These calculated values have been blurred a little, so none is exact

Q: What does approximate HSE06 give for nitrogen on the oxygen site in polar orthorhombic HfO2?
A: The 0/-1 thermodynamic level (from VBM) is 1.96 eV.

Task: estimate the approximate HSE06 result for a Si-site vacancy adjacent to vanadium substituting for Si in 4H-SiC (remark: vanadium_Si–v_Si can rearrange into a lower defect).
Answer: transition level below conduction band (-2/-3) 0.32 eV